Estimates for ideal, clean interfaces

formula & theory & remark & result \\
\hline
P63/mmc Hf(10-11) on P21/c Ca3WO6(010) & surrogate r2SCAN+rVV10 & this method failed a lab check: work of separation & work of interfacial separation 2.81 J/m^2 \\
rhombohedral GeTe (11-20)/hexagonal MoS2 (0001) junction & surrogate r2SCAN+rVV10 & - & work of interfacial separation 0.32 J/m^2 \\
Ag (100)/Ba2ZrS4 (001) junction & surrogate r2SCAN+rVV10 & this method failed a lab check: work of separation & work of interfacial separation 0.81 J/m^2 \\
SrSb2O6 (10-12)/BeSe (110) junction & surrogate r2SCAN+rVV10 & - & work of interfacial separation 1.3 J/m^2 \\
cubic SrZrO3 (110)/KMgF3 (110) junction & surrogate r2SCAN+rVV10 & - & work of interfacial separation 2.14 J/m^2 \\
Pm-3m NbO(100) on Pnma BiCuS2(001) & surrogate r2SCAN+rVV10 & this method failed a lab check: work of separation & work of interfacial separation 2.28 J/m^2 \\
SiO2 (001) (P4_12_12)/Si2CN4 (100) junction & surrogate r2SCAN+rVV10 & - & work of interfacial separation 1.37 J/m^2 \\
Pm-3n Nb3Au(100) on Fm-3m Ir(111) & surrogate r2SCAN+rVV10 & - & work of interfacial separation 5.16 J/m^2 \\
MoP2 (010)/KAuO2 (011) junction & surrogate r2SCAN+rVV10 & this method failed a lab check: work of separation & work of interfacial separation 0.64 J/m^2 \\
I4/mmm Cs2HgO2(110) on Fd-3m Si(100) & surrogate r2SCAN+rVV10 & - & work of interfacial separation 1.62 J/m^2 \\
YGe (010)/PtAl (110) junction & surrogate r2SCAN+rVV10 & - & work of interfacial separation 2.95 J/m^2 \\
TiN (100)/Nb3B4 (001) junction & surrogate r2SCAN+rVV10 & - & work of interfacial separation 2.45 J/m^2 \\
Nb (111)/NaBr (100) junction & surrogate r2SCAN+rVV10 & this method failed a lab check: work of separation & work of interfacial separation 0.72 J/m^2 \\
Pnma BaCO3(101) on P4/nmm TmOI(001) & surrogate r2SCAN+rVV10 & - & work of interfacial separation 0.23 J/m^2 \\
Cu3Au (111)/TiTc (111) junction & surrogate r2SCAN+rVV10 & - & work of interfacial separation 3.6 J/m^2 \\
PdSb2 (111)/Cu (111) junction & surrogate r2SCAN+rVV10 & - & work of interfacial separation 2.25 J/m^2 \\
Pnma Cr3C2(001) on I-42d AgGaSe2(101) & surrogate r2SCAN+rVV10 & this method failed a lab check: work of separation & work of interfacial separation 2.26 J/m^2 \\
YbPd (111)/Ni3Si (111) junction & surrogate r2SCAN+rVV10 & - & work of interfacial separation 3.23 J/m^2 \\
P42/mnm CrO2(100) on Fm-3m Pt(100) & surrogate r2SCAN+rVV10 & - & work of interfacial separation 1.76 J/m^2 \\
Ni3C (10-14)/ilmenite-type CaSnO3 (10-14) junction & surrogate r2SCAN+rVV10 & this method failed a lab check: work of separation & work of interfacial separation 1.89 J/m^2 \\
Ir2P (110)/Sb2Se3 (101) junction & surrogate r2SCAN+rVV10 & this method failed a lab check: work of separation & work of interfacial separation 1.51 J/m^2 \\
PdHg (110)/Ba3MgNb2O9 (01-11) junction & surrogate r2SCAN+rVV10 & this method failed a lab check: work of separation & work of interfacial separation 0.71 J/m^2 \\
C2/c Pd5B2(201) on Fm-3m HfO2(110) & surrogate r2SCAN+rVV10 & this method failed a lab check: work of separation & work of interfacial separation 1.49 J/m^2 \\
Tl (10-10)/HfSiS (001) junction & surrogate r2SCAN+rVV10 & - & work of interfacial separation 0.53 J/m^2 \\
TiRe (100)/Ti5Al2C3 (0001) junction & surrogate r2SCAN+rVV10 & - & work of interfacial separation 5.05 J/m^2 \\
P21/c Pd7Se2(001) on Aem2 Ta3S2(010) & surrogate r2SCAN+rVV10 & - & work of interfacial separation 1.15 J/m^2 \\
AgInSe2 (101)/NaF (100) junction & surrogate r2SCAN+rVV10 & - & work of interfacial separation 0.22 J/m^2 \\
Cs2TeCl6 (111)/c-BN (110) junction & surrogate r2SCAN+rVV10 & - & work of interfacial separation 0.28 J/m^2 \\
Im-3m Li(100) on Pn-3m SiC2N4(100) & surrogate r2SCAN+rVV10 & this method failed a lab check: work of separation & work of interfacial separation 1.92 J/m^2 \\
HfRu (100)/Si2CN4 (100) junction & surrogate r2SCAN+rVV10 & this method failed a lab check: work of separation & work of interfacial separation 2.68 J/m^2 \\
Ni3P (110)/Pd3Sn (100) junction & surrogate r2SCAN+rVV10 & - & work of interfacial separation 3.02 J/m^2 \\
interface between Al3Sc (111) and diamond-type C (001) & surrogate r2SCAN+rVV10 & this method failed its lab check & work of separation (WoS) 2.88 J/m^2 \\